These notes report only estimates from a machine-learned model of what the named methods would give, not calculations or measurements. Some random noise has been added.

Applied to the Te-Mo pair (Te_P–Mo_In) in InP, estimated HSE gives the binding energy (positive if they attract) (between neutral defects) as about 0.2 eV.
The estimated r²SCAN segregation energy (minimum dopant energy over interface sites minus its energy within the semiconductor) for a substitutional Al atom at the interface of Ni$_3$Ge (Cu3Au type) on Si(001) (remark: an idealized interface) is about -1.9 eV.
Within the estimated r2SCAN+rVV10 approximation, the impurity-modified work of separation for a film of TiAl(101) on baddeleyite-type HfO$_2$(111) with Mn at a dose of 8.2e14 cm^-2 at the interface (remark: this method failed a lab check: a work of adhesion's change between two substrates) takes the value 1.9 J/m2.
Next is the In(101)/VN(001) junction incorporating a sheet density of 8.2e14 F atoms per cm² (remark: not checked against measurements), where estimated r²SCAN puts the work of separation after relaxation at 0.9 J/m2.
The estimated r²SCAN impurity-modified work of separation for the Ag(111)/ZrN(001) interface with Mn at 9.5 atoms per nm² (remark: not checked against measurements) is about 2.4 J/m2.
The total cluster binding energy that estimated HSE assigns to a cluster of one Sb and three Mg substituted next to a vacancy in diamond-cubic Ge (remark: all defects neutral) is 5.0 eV.
At the estimated HSE level, the attachment energy (one extra neutral interstitial joining a neutral cluster, positive if bound) for a single Pd interstitial attached to the vacancy-dopant cluster Sb3V in diamond-cubic germanium is about 1.86 eV.
